Note: every value here is a machine-learned estimate of the named method's result; none was calculated or measured. Some random noise has been added.

For a single W interstitial held at the vacancy-centred Sn4V cluster in diamond cubic Si (Fd-3m), we find the estimated HSE06 interstitial trapping energy (energy before capture minus energy after, neutral charge states throughout) to be 2.0 eV.
Estimated HSE06 puts the pair binding energy for neutral defects (isolated defects minus complex) for the complex formed by a vanadium-on-Ge substitution and a Hf-on-Si substitution in zinc-blende SiGe (an ordered alloy) at 1.9 eV.
The short answer is that the estimated HSE06 binding energy (positive if they attract) (between neutral defects) for an In substitutional on Si neighboring a F substitutional on Ge in zinc-blende SiGe (F-43m, no. 216, ordered alloy structure) is 1.95 eV.
[estimated HSE06] The pair binding energy for neutral defects (positive if bound) for the tungsten-antimony pair (W_Si–Sb_Si) in silicon-I is 1.4 eV.
For the Co(Si)–In(Ge) pair in zinc blende Si0.5Ge0.5 (ordered alloy), the binding energy (positive if they attract) (between neutral defects) at the estimated HSE06 level of theory is about 0.6 eV.
Here the binding energy (positive if they attract) (between neutral defects) for La on Ge's site next to interstitial Cu in diamond-cubic Ge (Fd-3m) is given by estimated HSE06 as 2.18 eV.
Evaluating the pair binding energy for neutral defects (energy cost of separating the pair) for Ga on Si's site next to interstitial Mn in zinc-blende SiGe (F-43m, an ordered alloy) with estimated HSE06 gives 1.01 eV.
The estimated HSE06 prediction for the binding energy (positive if they attract) (between neutral defects) of the Li-Sc pair (Li_Ge–Sc_i) in zinc-blende Si0.5Ge0.5 (No. 216, ordered alloy structure) is 2.9 eV.
With exchange and correlation described by estimated HSE06, the pair binding energy (neutral defects, energy cost of separating the pair) for the niobium-cadmium pair (Nb(Si)–Cd(Si)) in diamond cubic silicon is 1.4 eV.
The value we adopt for the estimated HSE06 pairing energy (neutral defects, positive means attraction) of a vacancy of Si next to interstitial Na in zinc-blende SiGe (F-43m, an ordered alloy) is 1.8 eV.
Property: interstitial trapping energy; system: the N_i defect trapped by a dopant-vacancy complex of composition B3V in diamond-cubic Ge (remark: all defects neutral); estimated HSE06 value: 4.0 eV.
Estimated HSE06 puts the association energy for neutral pair from neutral constituents (energy cost of separating the pair) for a defect pair of the Zr interstitial and a substitutional O dopant (Zr_i–O_Si) in Si (silicon) at about 2.95 eV.
The estimated HSE06 value of the binding energy of the complex (neutral defects, isolated defects minus complex) for a pair made of an arsenic-for-silicon substitution and a boron-for-silicon substitution in zinc-blende Si₀.₅Ge₀.₅ (F-43m, long-range-ordered alloy) is 1.2 eV.
When a vacancy decorated with one Sb and three As on adjacent substitutional sites in α-Ge is treated with estimated HSE06, the total binding energy (fully separated minus clustered, neutral charge states throughout) is 6.5 eV.
For the total vacancy-dopant binding energy for the As3CV cluster in diamond cubic silicon (Fd-3m) (remark: all defects neutral), the estimated HSE06 value is about 5.8 eV.
For the cluster binding energy (isolated neutral vacancy and dopants minus the neutral cluster) for a single S2Ga2V defect in silicon, the estimated HSE06 value is about 7.5 eV.
